Machine-learning estimates, not calculations

Pmn21 Te2SO7(010) on R-3m RbLaS2(10-14) / ML-r²SCAN+rVV10 / work of separation (WoS) 0.2 J/m^2
P63/mmc Re(0001) on R-3 ZnGeO3(0001) / ML-r²SCAN+rVV10 (remark: this method failed a lab check: work of separation) / work of separation (WoS) 2.3 J/m^2
I4/mmm MoSi2(101) on P6/mmm ThNi2(0001) / ML-r²SCAN+rVV10 / work of separation (WoS) 4.6 J/m^2
monoclinic NbSb₂(101̄) covered by tetragonal W₅Si₃(110) / ML-r²SCAN+rVV10 / work of separation (WoS) 2.3 J/m^2
Mg(0001)/MoSi-ended Mo₃Si(001) (A15 type) interface / ML-r²SCAN+rVV10 (remark: this method has passed no lab check, and failed one on pairs that react) / interfacial cleavage energy 2.2 J/m^2
orthorhombic ZrSi(010) covered by cubic ZrB₁₂(111) / ML-r²SCAN+rVV10 / work of separation (WoS) 3.7 J/m^2
AlB2-type YbSi₂(112̄1) covered by D03 Fe₃Al(111) / ML-r²SCAN+rVV10 / work of separation (WoS) 3.3 J/m^2
cubic LaPb₃(100) covered by hexagonal Ta₂AlC(0001) / ML-r²SCAN+rVV10 / work of separation (WoS) 2.8 J/m^2